Values estimated by a neural network for real and hypothetical materials.

ML-r²SCAN run on cubic Ba2YbSbO6 (space group Fm-3m) finished: valence-band hole effective mass = 3.4 m0
ML-r²SCAN run on monoclinic HoLu7Ta8O32 (space group C2) finished: valence-band hole effective mass = 4.5 m0
ML-r²SCAN run on tetragonal BaZnH2Cl2 (space group P4mm) finished: valence-band hole effective mass = 1.36 m0
ML-r²SCAN+rVV10 run on monoclinic Nb2PH11C3N2O5 (space group C2) finished: valence-band hole effective mass = 4.6 m0
ML-r²SCAN+rVV10 run on monoclinic RbAgPuSe3 (space group P2_1/c) finished: valence-band hole effective mass = 1.82 m0
ML-r²SCAN+rVV10 run on monoclinic YAgSn2Se4 (space group P2/m) finished: valence-band hole effective mass = 0.260 m0
ML-r²SCAN run on tetragonal In2Ag2Ge6Se9S8 (space group I-4) finished: valence-band hole effective mass = 4.0 m0
ML-r²SCAN+U run on triclinic LiCrMo2O8 (space group P-1) finished: valence-band hole effective mass = 15.9 m0